Surrogate-model predictions

Q: What does ML-predicted r²SCAN+rVV10 give for cubic SrTl(110) with a tetragonal Zr3Te(110) overlayer?
A: The ideal work of separation (W_sep) is 2.12 J/m^2.

Task: estimate the ML-predicted r²SCAN+rVV10 result for I41/amd Mg2NF(101) on P63/mmc WS2(0001).
Answer: ideal work of separation (W_sep) 0.41 J/m^2

Task: estimate the ML-predicted r²SCAN+rVV10 result for tetragonal NbP(103) with a rock-salt NdTe(100) overlayer.
Answer: ideal work of separation (W_sep) 1.5 J/m^2

Q: What does ML-predicted r²SCAN+rVV10 give for tetragonal Cu2CdSiTe4(001) with a tetragonal TiAl(001) overlayer (remark: this method failed a lab check: work of separation)?
A: The ideal work of separation (W_sep) is 2.64 J/m^2.

Task: estimate the ML-predicted r²SCAN+rVV10 result for P63/mmc Ru(10-10) on I4/mmm HfH2(112).
Answer: ideal work of separation (W_sep) 3.82 J/m^2

Task: estimate the ML-predicted r²SCAN+rVV10 result for β-Mo2N(001) with an orthorhombic Y3Ge5(001) overlayer.
Answer: ideal work of separation (W_sep) 3.74 J/m^2

Q: What does ML-predicted r²SCAN+rVV10 give for P42/n Hf3Ge(100) on I-4 Cu2ZnSnS4(100) (remark: this method failed a lab check: work of separation)?
A: The ideal work of separation (W_sep) is 3.44 J/m^2.

Task: estimate the ML-predicted r²SCAN+rVV10 result for P6/mmm LaZn5(10-10) on I4/mcm Co2B(101).
Answer: ideal work of separation (W_sep) 3.4 J/m^2

Task: estimate the ML-predicted r²SCAN+rVV10 result for orthorhombic SrHfO3(001) with a WC-type MoP(0001) overlayer (remark: this method failed a lab check: work of separation).
Answer: ideal work of separation (W_sep) 2.06 J/m^2

Task: estimate the ML-predicted r²SCAN+rVV10 result for cubic TiIr3(100) with a delafossite PtCoO2(01-12) overlayer.
Answer: ideal work of separation (W_sep) 3.74 J/m^2

Task: estimate the ML-predicted r²SCAN+rVV10 result for rhombohedral RbHoSe2(10-14) with a rhombohedral CaPtF6(01-12) overlayer.
Answer: ideal work of separation (W_sep) 0.7 J/m^2

Task: estimate the ML-predicted r²SCAN+rVV10 result for C15 LuIr2(100) with a tetragonal Ta2Se(001) overlayer.
Answer: ideal work of separation (W_sep) 1.64 J/m^2

Task: estimate the ML-predicted r²SCAN+rVV10 result for R-3m RbHoO2(0001) on P-3m1 MgCl2(0001).
Answer: ideal work of separation (W_sep) 0.17 J/m^2

Q: What does ML-predicted r²SCAN+rVV10 give for tetragonal PbTiO3(100) with a monoclinic Sr2Ru3O10(10-1) overlayer (remark: this method failed a lab check: work of separation)?
A: The ideal work of separation (W_sep) is 1.85 J/m^2.

Q: What does ML-predicted r²SCAN+rVV10 give for trigonal V6C5(0001) with a rhombohedral Ti2O3(0001) overlayer?
A: The ideal work of separation (W_sep) is 3.25 J/m^2.

Task: estimate the ML-predicted r²SCAN+rVV10 result for orthorhombic LaRh(010) with an orthorhombic ScSi(111) overlayer.
Answer: ideal work of separation (W_sep) 1.8 J/m^2